Task: estimate the ML-GGA-PBEsol result for ZrTi3N4 (Cmmm).
Answer: electrical resistivity at 300 K 17.2 μΩ·cm

Task: estimate the ML-r²SCAN result for a dilute Bi solute in Mo (Im-3m).
Answer: E_sol relative to the pure solute element 2.33 eV